These calculated values have been blurred a little, so none is exact.

The valence-band edge of In0.875Al0.125As0.3125P0.6875 above that of In0.6875Ga0.3125As0.5P0.5 obtained with approximate HSE06 + SOC for In0.875Al0.125As0.3125P0.6875/In0.6875Ga0.3125As0.5P0.5 on InP(001) is -0.06 eV.
In approximate DFT-r2SCAN, the bulk-to-interface segregation energy ΔE_seg (GaN bulk reference) associated with P replacing N at the interface between AlN and the GaN(0001) substrate (impurity sheet density 0.71×10¹⁴ cm⁻²) is 0.04 eV.
In the approximate r2SCAN+rVV10 with HSE06 band edges description of MgAl2S4 on Bi2Te2S (remark: this method failed a lab check: barrier for holes), the valence-band edge of Bi2Te2S above that of MgAl2S4 is about 0.41 eV.
For the (−1/−2) thermodynamic transition level above the valence band edge of the Sc-Sc pair (Sc_Si–Sc_Si) in 4H-SiC (P6_3mc), approximate DFT-r2SCAN yields 0.79 eV.
The formation energy of a vacancy that approximate DFT-r2SCAN assigns to In migration by the vacancy mechanism in Ti (P63/mmc, hcp, on Ti's site, paired with a vacancy of Ti) is about 2.78 eV.
Approximate r2SCAN+rVV10 W_sep for NiAl(110) bonded to rutile-type TiO2(110) (remark: this method failed its lab check): 1.4 J m-2.
The W_sep for Au(111) on B-ended ScB2(0001) (aluminium diboride structure), according to approximate r2SCAN+rVV10, is about 3.3 J m-2.
According to approximate DFT-HSE06, the metastable (+1/0) thermodynamic transition level above the valence band edge for the vacancy-Zn pair (V_As–Zn_Ga) in cubic GaAs equals -0.43 eV.
The migration energy barrier along the [1 1 0] direction obtained with approximate DFT-r2SCAN for B_i diffusion in C54 TiSi2 is about 1.53 eV.
The predicted valence-band edge of Gd2O3 above that of ZnTe for Gd2O3(110) [Ia-3] on ZnTe(110) [F-43m] (remark: 4f levels left out), using approximate r2SCAN+rVV10 with HSE06 band edges, is -1.45 eV.
For the N-La pair (N_O–La_Hf) in zircon-type HfSiO4 (remark: La_Hf–N_O(+1) has rearranged away from the named sites; the host may rearrange around La_Hf–N_O(+1)), we find the approximate DFT-HSE06 (+1/0) thermodynamic transition level above the valence band edge to be about 1.26 eV.
Approximate DFT-r2SCAN puts the minimum energy found with respect to the nearest pair for charge -2 and defect–defect distance 4.5 Å for the vacancy-Sn pair (V_Ga–Sn_Ga) in hexagonal GaN at 0.23 eV.
Note on Ca on Al's site next to Zr on Al's site in wurtzite AlN (P63mc): binding energy of the complex (neutral pair from neutral constituents, positive = bound) with approximate DFT-HSE06 is 4.6 eV.
At the approximate DFT-r2SCAN level, the grain-boundary segregation free energy ΔG_seg for S solute in Ti at 600 K is -0.32 eV.
Approximate r2SCAN+rVV10 with HSE06 band edges | Mg3Nb6O11(01-12) [P-3m1] on CsAu(110) [Pm-3m] | conduction-band edge of Mg3Nb6O11 above that of CsAu | 0.22 eV
[approximate r2SCAN (Ansatz, on VASP's structure)] The ΔSBH for electrons for B_Si at the a-Ti0.50Si0.50/Si contact (plane 4, site 4, 4 Si neighbours, sample 1) is about 0.49 eV.
For a system consisting of Zn solute in Mo at 500 K, the approximate DFT-r2SCAN grain-boundary segregation free energy ΔG_seg is about -0.51 eV.
